Estimates from a network trained on simulations for materials that may not exist (not first-principles results)

ML-r2SCAN+rVV10 predicts that amorphous Si77B17P6 oxide (remark: a learned potential made the glass) has an E of 55 GPa.
ML-hybrid DFT (HSE06) predicts that triclinic Sr$_{3}$Mg$_{5}$Si$_{2}$Ir$_{2}$O$_{16}$ (P1) has a predicted band gap of 1.75 eV.
ML-DFT (r2SCAN) gives the (1 0 2) tetragonal Rh$_{5}$AgGa$_{4}$ surface (P4/mmm) a surface energy of 1.71 J/m2.
ML-DFT (r2SCAN) gives Si$_{18.2}$Sr$_{16.2}$Y$_{5.1}$O$_{60.4}$ glass (remark: a learned potential made the glass) a DC dielectric constant of 9.9.
ML-HSE06 + SOC gives the interface of Al$_{0.375}$Ga$_{0.625}$As$_{0.625}$P$_{0.375}$ with In$_{x}$Ga$_{1-x}$P (x = 0.5), strained to Al$_{0.5}$Ga$_{0.5}$P (110) (remark: this method failed a lab check) an E$_{v}$(Al$_{0.375}$Ga$_{0.625}$As$_{0.625}$P$_{0.375}$) - E$_{v}$(In$_{0.5}$Ga$_{0.5}$P) of 0.02 eV.
ML-DFT (r2SCAN) gives monoclinic ScBe$_{2}$ZnSi$_{2}$Ni$_{3}$ (C2/m) a room-temperature resistivity of 17.2 μΩ cm.
ML-r2SCAN with HSE06's shift gives lanthanum-gallium-tellurium glass (8 at.% La, 8 at.% Ga and 84 at.% Te) (remark: a learned potential made the glass; this method failed a lab check) a predicted optical band gap E$_{g}$ from the Tauc plot of 0.67 eV.
ML-r2SCAN+rVV10 with HSE06 band edges predicts that a cubic MgRh$_{2}$O$_{4}$(100)/cubic PbTe(110) junction has an E$_{v}$(MgRh$_{2}$O$_{4}$) - E$_{v}$(PbTe) of -1.12 eV.
ML-r2SCAN with HSE06's shift gives Ga$_{17.3}$Si$_{9}$W$_{6.6}$Zn$_{1.7}$O$_{65.4}$ glass (remark: a learned potential made the glass; this method failed a lab check) a predicted optical band gap E$_{g}$ from the Tauc plot of 4.47 eV.
ML-hybrid DFT (HSE06) predicts that the (1 0 0) tetragonal Fr$_{9}$Cs$_{3}$S$_{2}$Cl$_{8}$ surface (P4/mnc) (from the bulk band edges) has a valence band maximum below the vacuum level of 3.35 eV.
ML-DFT (r2SCAN) gives monoclinic Cu$_{6}$MgNi$_{3}$ (P2$_{1}$/m) a shear modulus of 59 GPa.
ML-r2SCAN+rVV10 predicts that the (01-1) surface of CeSn3Te6 (P-1) has a work function φ of 4.94 eV.